A fitted model's guesses for possibly hypothetical materials (not first-principles results)

A selenium dopant on a phosphorus site in cobalt triphosphide skutterudite (growth conditions most conducive to defect formation) was studied in ML-r2SCAN with HSE06 band edges (remark: further charges may be stable), where its formation energy ΔEf with the Fermi level at the center of the bandgap equals 1.21 eV.
Within ML-r2SCAN, orthorhombic ZrCrNi₂Ir₁₀Au₂ (No. 38) is found to have a rigidity modulus of 123 GPa.
monoclinic Ba₃Np₂PuO₉ (No. 12) was studied in ML-r2SCAN, where its ε∞ equals 5.01.
the (10-10) hexagonal PaSc₃ surface (No. 194) was studied in ML-RPBE, where its ΔE_O (RPBE) equals -3.38 eV.
The (12-1) surface of monoclinic KYP₂O₇ (potassium yttrium pyrophosphate) (No. 14) (from the bulk band edges) was studied in ML-HSE06, where its ionisation energy equals 8.27 eV.
Within ML-r2SCAN, the (211) surface of Mn29SnBi24Sb (P213) is found to have a γ_surf of 0.53 J/m².
La2In3 (R-3m) was studied in ML-r2SCAN, where its unscreened plasma frequency equals 2.97 eV.
Within ML-r2SCAN, the B_Rb + Rb_B antisite pair in rhombohedral RbSr₄(BO₃)₃ (No. 160) (charge: 0) is found to have an E_f (close antisite pair) of 5.13 eV.